Estimates for ideal, clean interfaces

1. YCu$_5$ (0001)/LaCu$_2$ (10-10) interface: ML-estimated r2SCAN+rVV10 work of separation 2.95 J/m2